A fitted model's guesses for possibly hypothetical materials (not first-principles results)

ML-r2SCAN+rVV10 run on amorphous Ti57Sn43 oxide (remark: a learned potential made the glass) finished: elastic modulus = 124 GPa
ML-r2SCAN run on a-Fe73B7P20 (at.%) (remark: a learned potential made the glass; the modulus is about 15% above a fully relaxed glass's) finished: elastic modulus = 154 GPa
ML-r2SCAN+rVV10 run on melt-quenched amorphous SiO2–Nb2O5–Na2O (93.6 mol% SiO2, 3.2 mol% Nb2O5, 3.2 mol% Na2O) (remark: a learned potential made the glass) finished: elastic modulus = 62 GPa
ML-r2SCAN+rVV10 run on melt-quenched amorphous (HfO2)0.527(ZrO2)0.275(Sc2O3)0.126(Y2O3)0.072 (remark: a learned potential made the glass) finished: elastic modulus = 140 GPa
ML-r2SCAN+rVV10 run on melt-quenched amorphous SiO2–CaO (85 mol% SiO2, 15 mol% CaO) (remark: a learned potential made the glass) finished: elastic modulus = 66 GPa
ML-r2SCAN+rVV10 run on melt-quenched amorphous (La2O3)0.42(Y2O3)0.41(Ta2O5)0.17 (remark: a learned potential made the glass) finished: elastic modulus = 95 GPa
ML-r2SCAN run on a-Ni31Fe28Co23B18 (at.%) (remark: a learned potential made the glass; the modulus is about 15% above a fully relaxed glass's) finished: elastic modulus = 154 GPa
ML-r2SCAN+rVV10 run on amorphous Ga18As7Ge8Se67 (remark: a learned potential made the glass) finished: elastic modulus = 20.7 GPa